{"compound": "In3AgTeSe4", "space_group": "P1, #1", "method": "ML-r2SCAN+rVV10", "volume [Å³ per atom]": 30}